Estimated by a model fitted to DFT

ML-predicted HSE06 hybrid DFT gives the Se–Cl complex (Se$_{\mathrm{Si}}$–Cl$_{\mathrm{Si}}$) in Si-I (remark: shallow levels aren't counted) a (3+/2+) charge transition level above the VBM of 0.25 eV.